# ML estimates (not first-principles results)

a-LaAlTaSiOx (La:Al:Ta:Si = 34:32:23:11)
functional: ML-DFT-r2SCAN
remark: a learned potential made the glass
energy of formation (E_form): -3.32 eV per atom

Al(111) on Al2SiO5(001) (andalusite structure)
functional: ML-r2SCAN+rVV10 with HSE06 band edges
Schottky barrier to the conduction band: 2.86 eV

CsReS2Cl4 (space group P21/c)
functional: ML-DFT-r2SCAN
hole effective mass m_h*: 12.0 m₀

NbNi₅Zn₃ (space group P6₃/m), neutral missing zinc atom (VZn), Zn-rich conditions
functional: ML-DFT-r2SCAN
E_form: 1.79 eV

LiCuO (space group I4/mmm), nitrogen replacing oxygen (NO), defect formation energy minimized over growth conditions
functional: ML-r2SCAN with HSE06 band edges
remark: further charges may be stable
ΔH_f (E_F = E_VBM + E_g/2): 3.14 eV

NdGeTaO₆ (space group P312)
functional: ML-DD-r2SCANH
remark: 4f levels left out
predicted electronic band gap: 6.14 eV

SrCa₂Mg₂SnAs₄ (space group P2₁3)
functional: ML-r2SCAN+rVV10
ΔH_f: -1.04 eV per atom

Sr2CrMo3O14 (space group P21/c), neutral Mo vacancy, Mo-rich
functional: ML-DFT-r2SCAN
E_form: 10.91 eV

LaSc₈Co₁₂NiGe₆ (space group Pm)
functional: ML-DFT-r2SCAN
ΔH_f: -0.46 eV per atom

cubic LiF (100)/tetragonal InGaP₂ (100) [zincblende (110)] heterojunction
functional: ML-r2SCAN+rVV10 with HSE06 band edges
valence band offset (film relative to the substrate): -5.08 eV

a-Zr–Sb–Te–Se (31 at.% Zr, 12 at.% Sb, 42 at.% Te and 15 at.% Se)
functional: ML-r2SCAN+rVV10
remark: a learned potential made the glass
modulus of elasticity: 35.4 GPa

Fm-3m CaF2(111) on P63mc InN(11-20)
functional: ML-r2SCAN+rVV10 with HSE06 band edges
valence band offset (film relative to the substrate): -4.31 eV